Surrogate-model predictions

diamond-cubic Ge, substitutional Al neighboring substitutional Cd | ML-predicted HSE06 (remark: shallow levels aren't counted) | (3-/2-) defect level above the top of the valence band: 0.57 eV
molybdenite (MoS2) [P6_3/mmc], Ga substituting for Mo neighboring N substituting for S | ML-predicted HSE06 (remark: shallow levels aren't counted) | (2-/-) defect level above the top of the valence band: 0.66 eV
rutile SnO2, S substituting for O neighboring Fe at an interstitial site | surrogate HSE06 (remark: shallow levels aren't counted) | (+/2+) defect level above the top of the valence band: 2.01 eV
diamond cubic Si [Fd-3m], substitutional Bi neighboring Na at an interstitial site | ML-HSE06 (remark: shallow levels aren't counted) | (+/2+) defect level above the top of the valence band: 0.78 eV
argutite (GeO2), Na substituting for Ge neighboring S substituting for O | ML-predicted HSE06 (remark: shallow levels aren't counted) | (3+/4+) defect level above the top of the valence band: 0.86 eV
wurtzite ZnO [P63mc], C on Zn's site next to interstitial vanadium (V, which isn't a vacancy) | ML-predicted HSE06 (remark: shallow levels aren't counted) | (3+/4+) defect level above the top of the valence band: 0.87 eV
alpha-GaN, Cd substituting for Ga neighboring Co at an interstitial site | ML-estimated HSE06 (remark: shallow levels aren't counted) | (+/2+) defect level above the top of the valence band: 0.53 eV
polar orthorhombic HfO2 [Pca2_1], Na at an interstitial site neighboring interstitial O | surrogate HSE06 (remark: shallow levels aren't counted) | (-/+) defect level above the top of the valence band: 2.07 eV